Estimates, from a fitted model

For each compound: ML-estimated bulk modulus B [GPa]; ML-estimated average volume per atom [Å³]; ML-estimated Debye θ [kelvin]
MnCdSbF is 49.4 20.1 211
BaReF9 is 24.7 14.64 212
ZnW<sub>0.81</sub>Te<sub>0.19</sub>O<sub>4</sub> is 151 11.37 383
CaO<sub>0.98</sub>S<sub>0.02</sub> is 111 14.05 641
BaSm<sub>2</sub>O<sub>4</sub> is 110 16.57 359
Si0.3Ge1.7NdRu2 is 123 17.79 311
Na<sub>2</sub>Ti<sub>18</sub>Ge<sub>17</sub> is 125 16.44 466
ErMnSbS is 54 23.9 222